Machine-learning estimates, not calculations

4H-SiC [P63mc], Al on C's site next to Ti on Si's site | ML-estimated DFT-HSE06 | pair binding energy (neutral defects, energy cost of separating the pair): 0.6 eV
rutile titanium dioxide [P42/mnm], C-for-Ti substitution paired with a Zr-for-Ti substitution | ML-predicted DFT-HSE06 (remark: shallow levels aren't counted) | donor ionization energy (1+/0): 2.89 eV
alpha-alumina [R-3c], Na-for-Al substitution paired with a native O interstitial | surrogate DFT-HSE06 | pair binding energy ((Na_Al-O_i)′′ from Na_Al′′ + O_i×, energy cost of separating the pair): 0.7 eV
diamond cubic silicon, substitutional N dopant paired with the Fe interstitial | ML-estimated DFT-HSE06 | pair binding energy ((N_Si-Fe_i)′ from N_Si′ + Fe_i×, energy cost of separating the pair): 1.14 eV
diamond-cubic germanium, Fe interstitial paired with a native Ge interstitial | ML-estimated DFT-HSE06 (remark: shallow levels aren't counted) | trap level E_t − E_v (1+/0): 0.45 eV
monoclinic hafnium oxide, Fe-for-Hf substitution paired with a Ti-for-Hf substitution | ML-DFT-HSE06 (remark: shallow levels aren't counted) | trap level E_t − E_v (1+/0): 0.72 eV
zinc blende gallium phosphide, Ta_i diffusion, +3 charge state | surrogate DFT-r2SCAN | migration barrier: 1.87 eV
ZrSiO4 (zirconium silicate) [I41/amd], Cd-for-Si substitution paired with a Cl-for-O substitution | estimated DFT-HSE06 | pair binding energy (neutral defects, energy cost of separating the pair): 5.98 eV
zinc blende boron arsenide, V_B-mediated Zr_B diffusion, -2 charge state | ML-estimated DFT-HSE06 | migration barrier: 3.8 eV
monoclinic zirconia, Te-for-O substitution paired with the H interstitial | estimated DFT-HSE06 | pair binding energy ((Te_O-H_i)••••••• from Te_O•••••• + H_i•, energy cost of separating the pair): -0.6 eV
β-silicon nitride, Cd-for-Si substitution paired with the vanadium interstitial | ML-predicted DFT-HSE06 (remark: shallow levels aren't counted) | trap level E_t − E_v (1+/0): 0.77 eV
wurtzite zinc oxide, I_i diffusion, +1 charge state | estimated DFT-r2SCAN | migration barrier: 0.6 eV
Cu2O (cuprous oxide) [Pn-3m], Ge-for-Cu substitution paired with an In-for-Cu substitution | estimated DFT-HSE06 | pair binding energy ((Ge_Cu-In_Cu)′ from Ge_Cu′ + In_Cu×, energy cost of separating the pair): 0.12 eV
w-aluminum nitride, Fe-for-Al substitution paired with a Hf-for-Al substitution | ML-DFT-HSE06 | pair binding energy ((Fe_Al-Hf_Al)′ from Fe_Al′ + Hf_Al×, energy cost of separating the pair): 0.7 eV
Si2N2O [Cmc21], Fe on Si's site next to N on O's site | estimated DFT-HSE06 (remark: shallow levels aren't counted) | trap depth E_c − E_t (2-/3-): 1.37 eV
Y2O3 [Ia-3], Cl migration by the interstitial mechanism, bixbyite, charge +1 | ML-DFT-r2SCAN | migration barrier: 1.58 eV
low quartz (silica), Ga-for-Si substitution paired with a Sn-for-Si substitution | surrogate DFT-HSE06 | pair binding energy ((Ga_Si-Sn_Si)′ from Ga_Si′ + Sn_Si×, energy cost of separating the pair): -0.05 eV
2H-tungsten diselenide [P63/mmc], Hf-for-W substitution paired with the N interstitial | ML-predicted DFT-HSE06 | pair binding energy ((Hf_W-N_i)× from Hf_W′ + N_i•, energy cost of separating the pair): 1.64 eV
zinc blende ZnS, Br_i diffusion, -1 charge state | estimated DFT-HSE06 | migration barrier: 0.65 eV
monoclinic gallium oxide, Li interstitial paired with the Li interstitial | ML-estimated DFT-HSE06 | pair binding energy ((Li_i-Li_i)•• from Li_i• + Li_i•, energy cost of separating the pair): -0.19 eV
zinc-blende SiGe [F-43m], Br on Si's site next to Sb on Si's site, an ordered alloy | ML-estimated DFT-HSE06 | pair binding energy ((Br_Si-Sb_Si)•• from Br_Si• + Sb_Si•, energy cost of separating the pair): -0.05 eV
zircon-type hafnium silicate, W-for-Hf substitution paired with a missing O atom | ML-DFT-HSE06 (remark: shallow levels aren't counted) | trap level E_t − E_v (4+/3+): 2.05 eV
BeO [P63mc], As migration by the interstitial mechanism, wurtzite, charge -1 | surrogate DFT-r2SCAN | migration barrier: 1.27 eV
rhombohedral perovskite lanthanum aluminate, C-for-La substitution paired with the H interstitial | estimated DFT-HSE06 (remark: shallow levels aren't counted) | trap level E_t − E_v (0/2-): 3.86 eV
sphalerite zinc selenide, Al-for-Zn substitution paired with a missing Se atom | ML-DFT-HSE06 | pair binding energy (neutral defects, energy cost of separating the pair): 0.03 eV
wurtzite gallium nitride, Al-for-Ga substitution paired with the O interstitial | estimated DFT-HSE06 | pair binding energy (neutral defects, energy cost of separating the pair): 0.31 eV
periclase (magnesium oxide), S-for-O substitution paired with the Ni interstitial | ML-DFT-HSE06 (remark: shallow levels aren't counted) | trap level E_t − E_v (3+/2+): 0.48 eV
zinc blende indium phosphide [F-43m], Ti-for-In substitution paired with a Zn-for-In substitution | estimated DFT-HSE06 | pair binding energy (Fermi energy at the conduction band edge, energy cost of separating the pair): 0.01 eV
fcc iridium, V_Ir-mediated Be_Ir diffusion | ML-predicted DFT-r2SCAN | migration barrier: 1.93 eV
c-boron nitride, O-for-N substitution paired with a Sn-for-B substitution | estimated DFT-HSE06 | pair binding energy (neutral defects, energy cost of separating the pair): 3.64 eV
2H-WS2 [P63/mmc], K on W's site next to interstitial vanadium (V, which isn't a vacancy) | ML-DFT-HSE06 | pair binding energy ((K_W-vanadium_i)× from K_W′ + vanadium_i•, energy cost of separating the pair): 2.25 eV
fluorite-type calcium fluoride, N_i diffusion, -3 charge state | surrogate DFT-r2SCAN | migration barrier: 1.63 eV